Predictions of a model fitted to DFT for real and hypothetical materials:

[an ML model of a dielectric-dependent hybrid + spin-orbit coupling] KTaO₃–K₀.₅Na₀.₅Ta₀.₂₅Nb₀.₇₅O₃ heterointerface on NaNbO₃(001) (remark: this method failed a lab check): ΔEv (KTaO₃ relative to K₀.₅Na₀.₅Ta₀.₂₅Nb₀.₇₅O₃) = -0.1 eV